| Formula | Theory | Remark | Work of separation [J/m²] |
|---|---|---|---|
| NiAl(110) on IrO2(110) (rutile structure) | ML-r2SCAN+rVV10 | this method failed a lab check | 2.91 |